Estimates, from a fitted model

# ML-estimated hardness [GPa]; ML-estimated thermal conductivity [W/(m K)]; ML-estimated bulk modulus [GPa]; ML-estimated ΔH_f [eV/atom]; ML-estimated elastic modulus E [gigapascals]
HfYb2, 0.72, 5.3, 31.0, -0.02, 43
InCdAgSe3, 1.27, 0.81, 47.2, -0.55, 39
K0.75Li2.25N, 2.79, 3.79, 32.2, -0.30, 45
Zr0.23Ta0.77B2, 25.8, 72, 297, -0.76, 551
Ga2S6Zn3, 3.09, 3.35, 64, -1.0, 75
AlCd2F7, 2.82, 2.28, 79, -3.0, 90
Ir0.993Pt0.009Os0.01Sb0.993S0.989, 13.0, 9.7, 160, -0.60, 230
SnGeO3, 6.8, 10.2, 28.1, -1.7, 74
FeGe5Sn2, 3.35, 10.1, 79, -0.02, 100
ZrGe0.03Si0.97O4, 17.5, 11.3, 232, -3.5, 270
Mn0.5Hf0.5B2, 21.5, 33.5, 238, -0.71, 460
BaS6, 1.03, 1.05, 17.7, -0.73, 24
Te0.5S0.5, 1.03, 1.91, 17.0, 0.00, 33
Tm2BS, 6.5, 17.2, 108, -1.4, 160
Ge2H, 2.76, 9.3, 26.3, 0.09, 50
Ta0.92Sb0.7As0.3, 4.78, 6.2, 156, -0.36, 210
LaYZrTaTiN5, 16.2, 10.5, 190, -1.7, 320
Cd0.7Al0.15Ni0.15B1.98Te0.02, 12.7, 25.7, 150, -0.05, 210
ZrCu2, 4.80, 21.8, 123, -0.17, 120
Ti0.26Hf0.3552Sc0.0148Zr0.37NiSn, 6.7, 5.5, 125, -0.69, 170
AuPS, 2.49, 2.89, 43.8, -0.16, 51
Ca3SBr2O5, 1.90, 1.47, 47.1, -2.6, 53
NbNi0.261C0.609, 10.9, 17.7, 247, -0.56, 310
Sn0.1Os0.9O2, 16.4, 16.2, 274, -1.1, 260
Zn5Ga2P6, 6.0, 3.32, 77, -0.37, 120
LaCo, 2.03, 9.7, 54, -0.09, 46
In4Ni3Pb, 4.54, 37.4, 92, -0.20, 110
Bi2.8032Y0.1168Pb0.02Te1.01Se1.73S0.32, 0.95, 0.441, 42.7, -0.34, 47
La3Co3Si2O13, 9.5, 2.68, 135, -2.8, 160
BRh2, 7.4, 20.0, 248, -0.26, 200
trigonal Ni5Si (No. 164), 5.0, 28.7, 205, -0.32, 240
Cu1.92Zn0.98Ge0.18Si0.85Se3.8S0.2, 3.23, 1.63, 73, -0.51, 76